Machine-learning estimates, not calculations

At the surrogate r²SCAN+rVV10 level, the rhenium(0001)/FeB-structured titanium monosilicide (001) interface (remark: this method has passed no lab check, and failed one on pairs that react) shows a work of separation of 4.22 J/m².

According to surrogate r²SCAN+rVV10, the sodium oxide (111) (Fm-3m)/neodymium niobate (22-1) (C2/c) interface has a work of separation of 1 J/m².

According to surrogate r²SCAN+rVV10, the osmium(0001)/BaO-terminated cubic perovskite-structured barium zirconate (001) interface (remark: this method failed a lab check: a work of adhesion's change between two substrates) has a work of separation of 0.73 J/m².

According to surrogate r²SCAN+rVV10, the dimolybdenum carbide (111) (Pbcn)/HoMg(100) (Pm-3m) interface has a work of separation of 3.51 J/m².

According to surrogate r²SCAN+rVV10, the Ta3AlC2(0001) (P6_3/mmc)/scandium monotelluride (10-10) (P6_3/mmc) interface has a work of separation of 1.6 J/m².

According to surrogate r²SCAN+rVV10, the Ir2Si(001) (Pnma)/Cu6Sn5(110) (C2/c) interface has a work of separation of 2.92 J/m².

According to surrogate r²SCAN+rVV10, the scandium trialuminide (100) (Pm-3m)/terbium(10-10) (P6_3/mmc) interface has a work of separation of 2.6 J/m².

According to surrogate r²SCAN+rVV10, the vanadium diboride (10-11) (P6/mmm)/AlTi4N3(0001) (P6_3/mmc) interface has a work of separation of 4.97 J/m².

At the surrogate r²SCAN+rVV10 level, the YNi2(100) (Fd-3m)/Ta2Se(001) (P4/nmm) interface shows a work of separation of 1.44 J/m².

At the surrogate r²SCAN+rVV10 level, Pm-3m TmTl(100) on R-3m PtCoO2(01-12) shows a work of separation of 4.03 J/m².

According to surrogate r²SCAN+rVV10, Pm-3m NbRh3(110) on P21/m Bi2In4S9(100) (remark: this method failed a lab check: work of separation) has a work of separation of 1.88 J/m².

According to surrogate r²SCAN+rVV10, P63/mmc BaAgP(10-10) on P3121 Te(10-10) has a work of separation of 0.75 J/m².

According to surrogate r²SCAN+rVV10, the indium monotelluride (100) (Fm-3m)/lithium zinc nitride (100) (F-43m) interface (remark: this method failed a lab check: work of separation) has a work of separation of 0.69 J/m².

According to surrogate r²SCAN+rVV10, the Ru5Si3(010) (Pbam)/BiGaO3(001) (Pcca) interface (remark: this method failed a lab check: work of separation) has a work of separation of 1.72 J/m².

At the surrogate r²SCAN+rVV10 level, the BaMoO3(111) (Pm-3m)/barium magnesium niobate (0001) (P-3m1) interface (remark: this method failed a lab check: work of separation) shows a work of separation of 2.5 J/m².

According to surrogate r²SCAN+rVV10, the dysprosium dihydride (110) (Fm-3m)/cesium fluoride (110) (Fm-3m) interface (remark: this method failed a lab check: work of separation) has a work of separation of 0.54 J/m².

According to surrogate r²SCAN+rVV10, P63/mmc Ta4AlC3(0001) on I4/mmm NbPd3(101) has a work of separation of 4.46 J/m².

According to surrogate r²SCAN+rVV10, the CsCuO(100) (Cmcm)/ScAlCO(01-12) (R-3m) interface has a work of separation of 1.09 J/m².

According to surrogate r²SCAN+rVV10, the Nb5B6(010) (Cmmm)/cobalt monoboride (001) (Pnma) interface has a work of separation of 4.93 J/m².

At the surrogate r²SCAN+rVV10 level, the hafnium carbide (100) (Fm-3m)/Pt3Si(10-1) (C2/m) interface shows a work of separation of 2.84 J/m².

At the surrogate r²SCAN+rVV10 level, the CuAu(101)/lithium metasilicate-structured lithium metasilicate (100) interface (remark: this method failed a lab check: a work of adhesion's change between two substrates) shows a work of separation of 0.49 J/m².

According to surrogate r²SCAN+rVV10, the Ta5B6(010) (Cmmm)/dicobalt silicide (001) (Pnma) interface has a work of separation of 4.95 J/m².

According to surrogate r²SCAN+rVV10, P21/c Co2Al9(001) on Fm-3m TaC(100) has a work of separation of 2.27 J/m².

According to surrogate r²SCAN+rVV10, the NdCd(100) (Pm-3m)/Cr3C(001) (Pnma) interface has a work of separation of 3.62 J/m².